| Compound | Space group | Case | Method | Remark | Result |
|---|---|---|---|---|---|
| HfAlAgP | Fd-3m | (100) surface | ML-r2SCAN+rVV10 | - | surface energy 1.07 J/m2 |
| rock salt-structured MgO(110) with a Pb(111) overlayer | - | - | ML-r2SCAN+rVV10 with HSE06 band edges | - | electron barrier 3.06 eV |
| Ibam Ba2ZnBi2(011) on Fd-3m Bi2Sn2O7(110) | - | - | ML-r2SCAN+rVV10 with HSE06 band edges | - | valence offset (film less substrate) 3.26 eV |
| monoclinic AuCu4Ge2 | C2/m | - | ML-r²SCAN | - | formation energy 0.08 eV/atom |
| amorphous Mg0.33Zn0.3Te0.19Sn0.18O1.37 | - | - | ML-r2SCAN+rVV10 | a learned potential made the glass | Young's modulus 96 GPa |
| orthorhombic Sr-La-Rh-In compound SrLaRh2In4 | Amm2 | - | ML-r²SCAN | - | shear modulus 27.9 GPa |
| monoclinic Cu2Se3Si | Cc | Ga at the Cu position | ML-HSE | further charges may be stable | transition level above valence band (+1/0) 0.79 eV |
| Al0.875Ga0.125As0.5P0.5/GaP0.6875Sb0.3125 on GaP(001) | - | - | ML-HSE06+SOC | this method failed a lab check | hole barrier from the first layer into the second -1.11 eV |